Learned estimates of DFT results for known or invented materials (not calculations)

ML-HSE06 + SOC run on junction between GaAs₁₋ₓSbₓ (x = 0.25) and AlₓGa₁₋ₓAs (x = 0.75) on a (001) Al₀.₁₈₇₅Ga₀.₈₁₂₅P substrate (remark: this method failed a lab check) finished: electron barrier from the first layer into the second = -0.18 eV
ML-r2SCAN run on C₇H₁₂O₂ [P2₁, #4] (remark: without LO-TO splitting) finished: top optical phonon = 3143 cm-1
an ML model of the study of adsorption in HSE06+D4 (starting from r2SCAN's structures) run on Fe3Hf [Cmmm], (010) surface finished: adsorption energy of OH by HSE06+D4 = -1.70 eV
ML-r2SCAN+rVV10 run on ordered Mg₀.₅Zn₀.₅O [I4̄2d, #122] finished: mean lattice thermal conductivity with one isotope of each element at 300 K by the Boltzmann equation in r2SCAN = 31.8 W/(m K)
ML-HSE06 run on Ag₆Se₂S [C2/m, #12] finished: estimated band gap = 0.46 eV
ML-r2SCAN+U run on ZrFe₂GeO₇ [P1, #1] finished: shear modulus = 68 GPa
ML-r2SCAN+rVV10 run on BaZrSeS2 [P4/mbm], (111) surface finished: ionization energy = 5.54 eV
ML-r2SCAN+rVV10 run on amorphous SiLiAlSrOx (Si:Li:Al:Sr = 73:11:8:8) (remark: a learned potential made the glass) finished: density = 2.49 g/cm³
ML-HSE06 run on TmPaO₄(111̄) [P2/c, #13], from the bulk band edges (remark: 4f levels left out) finished: ionization energy = 7.54 eV
ML-r2SCAN, quasi-harmonic to first order run on PdOsTi₂ [P2₁/m, #11] finished: mean linear thermal expansion at 300 K by r2SCAN = 8.2 10⁻⁶/K
ML-r2SCAN run on YRuIn₅ [P4/mmm, #123] finished: estimated band gap = 0.00 eV
ML-r2SCAN run on Ti₁₄SiNi₂Sn₂C₈ [P3̄m1, #164] finished: plasma frequency = 2.62 eV
ML-r2SCAN run on Er₂ZnSi₃ [I2₁3, #199] finished: shear modulus = 58 GPa
ML-r2SCAN+rVV10 run on Li₂Ca₂SiTePtS(011̄) [P1̄, #2], from the bulk band edges finished: ionization energy = 3.43 eV
ML-HSE06 run on La₄Si₂PO₈Cl [P2₁/m, #11] finished: estimated band gap = 2.98 eV
an ML model of a learned potential run on amorphous AlYSiTaOx (Al:Y:Si:Ta = 43:24:18:15) finished: density = 4.33 g/cm³